Surrogate-model predictions

Compound & Space group & System & Functional & Result \\
\hline
hexagonal La2O3 & - & F on the O site next to interstitial K & surrogate HSE06 & fixed-charge binding energy (q = +2) -0.08 eV \\
wurtzite GaN & - & single Be atom replacing Ga and an extra N atom between lattice sites on neighbouring sites & estimated HSE06 & binding energy (positive if they attract) (Be_Ga(-1) + N_i(0) → Be_Ga–N_i(-1)) 0.94 eV \\
α-Al2O3 & - & lithium in place of one aluminum atom paired with a H_i interstitial & surrogate HSE06 & binding energy associated with Li_Al(-2) + H_i(+1) → Li_Al–H_i(-1) 1.7 eV \\
wurtzite ZnO & - & extra, interstitial N atom beside Cl in place of one O atom & estimated HSE06 & equilibrium binding energy at the conduction band's bottom 0.59 eV \\
BN & F-43m & Ni on B's site next to interstitial K & ML-HSE06 & binding energy (positive if they attract) (Ni_B(-2) + K_i(+1) → Ni_B–K_i(-1)) 2.27 eV \\
bixbyite In2O3 & Ia-3 & extra Li atom between lattice sites as a nearest neighbour of S substituting for O & ML-HSE06 & complex binding energy for total charge +5 -1.05 eV \\
silicon & - & P_Si substitutional defect and the Mn_i defect on neighbouring sites & surrogate HSE06 & neutral complex dissociation energy 0.38 eV \\
β-Ga2O3 & C2/m & complex of substitutional sodium on the gallium sublattice and a Te_O substitution & ML-estimated HSE06 & equilibrium binding energy at mid-gap 1.44 eV \\
wurtzite BeO & - & B-on-Be substitution with the P-on-O substitution as its nearest neighbour & ML-predicted HSE06 & defect-pair binding energy for B_Be(-3) + P_O(-1) → B_Be–P_O(-4) 0.4 eV \\
m-HfO2 & - & Sr on Hf's site next to interstitial Cr & estimated HSE06 & binding energy (positive if they attract) (Sr_Hf(-2) + Cr_i(0) → Sr_Hf–Cr_i(-2)) 0.39 eV \\
Si2N2O & Cmc21 & Nb_Si-Re_Si complex & estimated HSE06 & binding energy of the neutral pair 0.73 eV \\
monoclinic ZrO2 & P21/c & extra O atom between lattice sites in the first coordination shell of an interstitial Be atom & ML-HSE06 & binding energy (positive if they attract) (Be_i(+2) + O_i(0) → Be_i–O_i(+2)) 0.18 eV \\
diamond-cubic Ge & - & interstitial H next to interstitial Ni & surrogate HSE06 & binding energy (positive if they attract) (H_i(-1) + Ni_i(0) → H_i–Ni_i(-1)) 0.58 eV \\
w-AlN & - & substitutional Mg on the Al site immediately neighbouring substitutional As on the N site & estimated HSE06 & binding energy for all-neutral constituents 1.48 eV \\
4H-SiC & - & substitutional sulfur on the carbon sublattice next to tin replacing a silicon atom & ML-estimated HSE06 & binding energy associated with S_C(+1) + Sn_Si(0) → S_C–Sn_Si(+1) -0.05 eV \\
zinc-blende ZnSe & F-43m & nearest-neighbor pair of a F atom at an interstitial site and substitutional As on the Se sublattice & ML-HSE06 & stabilization energy of the pair in As_Se(-1) + F_i(-1) → As_Se–F_i(-2) -0.36 eV \\
zinc-blende GaAs & - & nearest-neighbor pair of an Y_Ga substitution and Li in place of one Ga atom & estimated HSE06 & binding energy evaluated at the valence band's top 0.23 eV \\
rutile TiO2 & - & Fe on Ti's site next to interstitial Fe & ML-estimated HSE06 & association energy for Fe_Ti(-1) + Fe_i(+2) → Fe_Ti–Fe_i(+1) 0.48 eV \\
InGaZnO4 & P2/m & first-neighbour pair formed by Nb at a site normally held by In and one Hf atom in place of a host Zn atom, an ordered alloy & surrogate HSE06 & binding energy (positive if they attract) (Hf_Zn(+2) + Nb_In(+2) → Hf_Zn–Nb_In(+4)) -0.84 eV \\
SiGe, ordered as zinc blende (the real alloy is random) & - & vacant Si site beside a Sn_Si substitution & estimated HSE06 & binding energy for E_F pinned at the valence band's top 0.24 eV \\
In0.5Ga0.5As, with In and Ga in alternate (001) planes (the real alloy is mostly random) & - & Sn on Ga's site next to Ti on In's site & ML-predicted HSE06 & association energy for Sn_Ga(+1) + Ti_In(+1) → Sn_Ga–Ti_In(+2) -0.23 eV \\
HfZrO4 & Pc & Se on O's site next to Ti on Hf's site, an ordered alloy & surrogate HSE06 & binding energy of the complex formed via Se_O(0) + Ti_Hf(0) → Se_O–Ti_Hf(0) 0.74 eV \\
α-quartz SiO2 & - & substitutional C on the O site and Li at an interstitial site on neighbouring sites & ML-estimated HSE06 & binding energy (Fermi level at mid-gap) 0.57 eV \\
β-Si3N4 & - & complex of As substituting for N and Lu on the Si site & ML-estimated HSE06 & binding energy in the neutral charge state 1.34 eV \\